Estimated by a model fitted to DFT

Cu2O [Pn-3m], nearest-neighbor pair of a Na_i interstitial and an extra, interstitial hydrogen atom / estimated HSE06 / binding energy for E_F pinned at the valence band's top -0.59 eV
β-Ga2O3, nearest-neighbor pair of an O_i interstitial and a phosphorus atom occupying an oxygen site / ML-HSE06 / binding energy when E_F lies at the host's own trapped hole's level 1.7 eV
zinc-blende Si0.5Ge0.5, vanadium on the Si site complexed with the O interstitial, alloy in an ordered configuration / ML-estimated hybrid DFT (HSE06) / pairing energy (> 0 is attractive) for n-type limit, EF = Ec 0.46 eV
polar orthorhombic HfO2, one W atom in place of a host Hf atom paired with the Fe interstitial at nearest-neighbour distance / surrogate HSE06 / binding energy in the neutral charge state 0.51 eV